Estimates from a network trained on simulations for materials that may not exist (not calculations)

## V4SiO10 (space group P42/m), at 300 K
ML-r2SCAN+U results
κ_lat without phonon-isotope scattering: 11.4 W/mK

## AlGa6Si4Au4 (space group P-3m1)
ML-r2SCAN results
predicted band gap E_g: 0.00 eV

## K2HgO2(001) with a CdO(100) overlayer
ML-r2SCAN+rVV10 with HSE06 band edges results
barrier height for holes going from CdO to K2HgO2: 0.56 eV

## intermetallic YRhPb (space group P-62m), (11-21) face
ML-RPBE results
energy of hydrogen adsorption with the revised Perdew–Burke–Ernzerhof (RPBE) functional: -0.45 eV

## junction between In0.1875Ga0.8125Sb and Al0.625Ga0.375Sb (substrate: GaSb(001))
ML-HSE06 with spin–orbit coupling results
remark: this method failed a lab check
barrier height for holes going from In0.1875Ga0.8125Sb to Al0.625Ga0.375Sb: 0.34 eV

## Si0.53Y0.47OxNy glass (N/(N+O) = 0.4)
ML-HSE06 results
remark: a learned potential made the glass
predicted gap with tail states: 4.26 eV

## intermetallic Ni3In2Ga (space group P6/mmm)
ML-r2SCAN results
electrical resistivity at 300 K: 7.9 μΩ-cm

## Sc2LiTlTe2Se2 (space group R-3m)
ML-r2SCAN results
bulk modulus K: 40.8 GPa

## potassium magnesium phosphide (KMgP) (space group I41cd), absolute temperature 300 K
ML-r2SCAN+rVV10 results
κ_lat without phonon-isotope scattering: 4.5 W/mK

## barium tantalum vanadium sulfide (Ba2TaVS6) (space group C2/m)
ML-r2SCAN+rVV10 results
hole effective mass: 2.36 m_e

## PbO(001) covered by W(110)
ML-r2SCAN+rVV10 results
remark: this method failed a lab check
ideal work of separation (W_sep): 1.06 J/m²

## silver magnesium indium sulfide (AgMg2InS4) (space group I-42m), Li_Mg, growth conditions giving the lowest defect formation energy
ML-r2SCAN with HSE06 band edges results
remark: further charges may be stable
formation energy ΔE_f with the Fermi level at the center of the bandgap: 0.36 eV

## intermetallic RhAu2TlAl (space group P4/nmm)
ML-r2SCAN results
predicted band gap E_g: 0.00 eV

## NiSi2(111)/monolayer α-In2Se3 (octahedral In down) contact
ML-r2SCAN+rVV10 with HSE06 band edges results
remark: this method failed a lab check
Schottky barrier Φ_n: -0.44 eV

## ScPt on top of amorphous Al2O3
ML-r2SCAN results
remark: a learned potential made the glass; this method failed a lab check
eWF: 3.70 eV

## intermetallic Sr2HfTaRu4 (space group R-3m), (02-21) face
ML-r2SCAN results
γ_surf: 1.19 J/m²

## barium zinc oxide (Ba2ZnO3) (space group C2/c)
ML-HSE06 results
predicted band gap E_g: 4.47 eV

## lithium calcium lanthanum selenide (LiCa2LaSe4) (space group P2/m)
ML-HSE06 with spin-orbit coupling results
predicted band gap E_g: 2.19 eV

## magnesium cadmium cerium oxide (MgCdCeO4) (space group Imma)
ML-r2SCAN+U results
hole effective mass: 2.56 m_e

## Zn2H3Cl (space group P-3m1)
ML-HSE06 results
electronic contribution to the dielectric constant: 3.78

## barium molybdenum oxide (Ba3Mo2O9) (space group R-3c)
ML-HSE06 results
electronic contribution to the dielectric constant: 3.89

## barium strontium calcium bromide (BaSr2CaBr8) (space group P21)
ML-HSE06 results
predicted band gap E_g: 5.68 eV

## V8ZnCd3O24 (space group R-3)
ML-HSE06 results
predicted band gap E_g: 4.05 eV

## amorphous Hf76Ti18Al6 oxide
ML-r2SCAN+rVV10 results
remark: a learned potential made the glass
tensile modulus: 147 GPa

## MgY6TcSi8O28 (space group P1)
ML-r2SCAN results
shear modulus of elasticity: 57 GPa

## mercury cadmium telluride (HgCdTe2) (space group Cmmm)
ML-r2SCAN+rVV10 results
remark: without LO-TO splitting
highest phonon wavenumber at q = 0 (without LO–TO splitting): 153 cm⁻¹

## WB/6H-SiC(0001) Schottky contact
ML-r2SCAN results
specific interface energy γ_i: 2.39 J/m²

## Ag2Al2Te3Se (space group C2), Si_Al, growth conditions giving the lowest defect formation energy
ML-r2SCAN+rVV10 with HSE06 band edges results
remark: further charges may be stable
formation energy ΔE_f with the Fermi level at the center of the bandgap: 0.90 eV

## intermetallic Mn6Ga5Al (space group Cmmm)
ML-r2SCAN results
enthalpy of formation: -0.25 eV atom⁻¹

## Mg2SeS (space group P3m1), Se on Mg's site
ML-DD-RSH-CAM results
remark: further charges may be stable
ε(+/0) − E_v: 1.59 eV

## iron silicide (FeSi) (space group P6/mmm), (10-11) face
ML-r2SCAN results
γ_surf: 1.83 J/m²

## amorphous As92Ti8 oxide
ML-r2SCAN results
remark: a learned potential made the glass
form. energy: -1.87 eV atom⁻¹